Output of a DFT surrogate for real and hypothetical materials (not calculations).

tetragonal NbO₅Sr₂ (space group I4/m), (321) slab, from the bulk band edges
functional: ML-DFT (r2SCAN)
ionization potential (IP): 5.68 eV

orthorhombic MgO₅Pt₂ (space group Cmcm)
functional: ML-DFT (r2SCAN)
G-modulus: 46.6 GPa